Values estimated by a neural network for materials that may not exist.

formula & symmetry & case & theory & remark & result \\
\hline
GaCuSeS & #24 & cobalt on the copper site & ML-r2SCAN with HSE06 band edges & further charges may be stable & (0/+) thermodynamic transition level above the valence band edge 1.01 eV \\
BiSbO₂ & #82 & - & ML-r2SCAN+U & - & average linear thermal expansivity at T = 300 K 13.6 ppm/K \\
Rh₄Sn₆CdMg₉Ba & #71 & - & ML-r2SCAN meta-GGA & - & shear modulus 33.9 GPa \\
Al11O15N & P1 & - & ML-HSE06 hybrid DFT & - & optical permittivity ε_opt 3.00 \\
amorphous CaZrSeS (atomic ratio Ca:Zr:Se:S = 12:11:52:25) & - & - & ML-r2SCAN+rVV10 & a learned potential made the glass & modulus of elasticity in tension 23.4 GPa \\
tetragonal SnO₂(101)/cubic InP(111)B & - & - & ML-r2SCAN+rVV10 with HSE06 band edges & - & VBM of SnO₂ relative to InP -2.27 eV \\
amorphous As71Sr29 oxide & - & - & an ML model of a learned potential & - & specific mass 3.95 g/cm³ \\
KAcF4 & C2/m & - & ML-r2SCAN meta-GGA & - & ε(0) 7.7 \\